Surrogate-model predictions

Task: estimate the surrogate r2SCAN+rVV10 result for VH$_{2}$(111)/TiC(100).
Answer: ideal work of separation 2.35 J m-2

Task: estimate the surrogate r2SCAN+rVV10 result for CaO$_{2}$H$_{2}$(0001)/rhombohedral InSe(0001).
Answer: ideal work of separation 0.2 J m-2

Task: estimate the surrogate r2SCAN+rVV10 result for P63/mmc Ti2AlN(0001) on Fddd RuGa2(001) (remark: this method failed a lab check: work of separation).
Answer: ideal work of separation 4.5 J m-2

Q: What does surrogate r2SCAN+rVV10 give for P63/mmc Dy(0001) on P63/mmc CuS(0001)?
A: The ideal work of separation is 4.64 J m-2.

Q: What does surrogate r2SCAN+rVV10 give for Cmmm Nb5B6(010) on P63/mmc Os(0001)?
A: The ideal work of separation is 5.27 J m-2.

Task: estimate the surrogate r2SCAN+rVV10 result for ScGe$_{2}$(010)/ZnAs$_{2}$(100) (remark: this method failed a lab check: work of separation).
Answer: ideal work of separation 1.21 J m-2

Q: What does surrogate r2SCAN+rVV10 give for Ga(010) on W5Si3(101) (W5Si3 structure) (remark: this method has passed no lab check, and failed one on pairs that react)?
A: The ideal work of separation is 2.97 J m-2.

Task: estimate the surrogate r2SCAN+rVV10 result for Rh(111)/PbWO$_{4}$(101) (remark: this method failed a lab check: a work of adhesion's change between two substrates).
Answer: ideal work of separation 0.83 J m-2